Approximate values: calculated results with some random noise added.

With approximate r2SCAN, the interfacial interstitial energy relative to the main interface site for interstitial lithium at the interface of GaAs grown on (001)-oriented germanium (sheet concentration of 1.55×10¹⁴ atoms/cm²) is about 0.00 eV.
If you need the Schottky barrier height for electrons for Er3Si5 on top of Si(001), with interfacial In (remark: this method failed its lab check; 4f levels left out), approximate r2SCAN with HSE06 band edges gives about 0.02 eV.
For Pt migration by the interstitial mechanism in SiO2 (P3221, α-quartz, charge +2), the migration energy barrier along the [0 0 1] direction at the approximate r2SCAN level of theory is 0.89 eV.
Note that the approximate HSE06 energy to transfer the dopant from the Si0.25Ge0.75 interior to the interface for N_Ge or N_Si at the Ge/Si0.25Ge0.75(001) heterointerface (sheet concentration of 1.59×10¹⁴ atoms/cm²) (remark: another sort of site lies lower; the alloy is an ordered stand-in) is 0.09 eV.
